Wherever a method is named below, the value is a machine-learned estimate of what it would give, not a calculation or measurement. Some random noise has been added.

In surrogate HSE06, the pair binding strength (energy by which the neutral pair lies below its separate neutral constituents) associated with an extra O atom between lattice sites adjacent to one Ag atom in an interstitial position in zinc-blende AlAs is 1.12 eV.
Checked the surrogate HSE06 pair binding strength (energy by which the neutral pair lies below its separate neutral constituents) for a defect pair in anatase TiO2 with Te on the O sublattice next to the Ru_i defect and got about 0.7 eV.
Estimated dopant segregation energy (best interface site relative to the semiconductor interior, negative if the interface is preferred) for B on a host lattice site at the interface that Si(001) forms with NbCrN (remark: an idealized interface) (surrogate r2SCAN): about -1.0 eV.
We consider the 1NN complex of vanadium occupying one Ge site with one Na atom in place of a host Ge atom in SiGe (remark: all defects neutral), for which the surrogate HSE06 pair binding energy is 1.7 eV.
Within the surrogate r2SCAN approximation, the best-site segregation energy (interface minus semiconductor interior) for substitutional Bi on the Ge site placed at the Zr2Si-on-Ge(001) interface (remark: an idealized interface) takes the value -1.8 eV.
Surrogate r2SCAN relaxed separation energy per unit area for Nb(110) in contact with Ta2C(0001) (anti-CdI2 structure) across an interface containing 3.0 atoms/nm² of Si (remark: not checked against measurements): about 3.74 J/m2.
If you need the work of separation (relaxed, with the impurity staying on whichever surface gives the lower energy) for the interface between Ni(111) and α-silicon nitride-type Si3N4(0001) containing H at a coverage of 0.44 ML (remark: this method failed its lab check), surrogate r2SCAN+rVV10 gives 1.57 J/m2.
We report the surrogate HSE06 pair stabilization energy (energy saved by combining two neutral defects into a neutral complex) for an extra Al atom between lattice sites directly beside Ti substituting for Si in 4H-SiC as 1.33 eV.
The surrogate HSE06 number for the association energy (energy released on pairing, with all species neutral) of Pt substituting for Zn and a vacancy left by a missing S atom side by side in zinc-blende ZnS is about 2.46 eV.
Going by surrogate HSE06, the total binding energy (fully separated minus clustered, neutral charge states throughout) for a vacant site bordered by four Mg in substitutional positions in Ge (Fd-3m) should be 4.1 eV.
If you need the pair stabilization energy (energy saved by combining two neutral defects into a neutral complex) for a complex of substitutional W and the Re-on-Ge substitution at nearest-neighbour separation in germanium, surrogate HSE06 gives 1.4 eV.
With surrogate HSE06, the pair binding strength (energy by which the neutral pair lies below its separate neutral constituents) for rutile TiO2 containing O at an interstitial site and substitutional Na on the Ti site as nearest neighbours is 0.5 eV.
For P substituting for Si at the Si(111) face beneath a layer of WC (WC type) (remark: an idealized interface), the segregation energy at the surrogate r2SCAN level of theory is -1.1 eV.
For Lu on Si(110) with the Hf_i defect at the interface (remark: an idealized interface), surrogate r2SCAN gives the interfacial segregation energy as -2.1 eV.
The surrogate r2SCAN+rVV10 data give the relaxed separation work (lower of the values for leaving the impurity on the film or on the substrate) for the W(110)-on-Sc2O3(110) (bixbyite structure) interface carrying 7.3e14 atoms/cm² of F (remark: this method failed a lab check: a work of adhesion's change between two substrates) as 1.8 J/m2.
Density functional theory with surrogate HSE06 puts the pairing energy (isolated neutral defects minus neutral pair, positive if bound) for zinc-blende GaSb with one Zn atom in an interstitial position sitting right next to a single O atom replacing Sb at about 2.1 eV.
Applied to Al(001) in contact with C54-type TiSi2(111) across an interface containing an amount of P equivalent to 0.69 ML (remark: not checked against measurements), surrogate r2SCAN gives the impurity-modified work of separation as 1.09 J/m2.
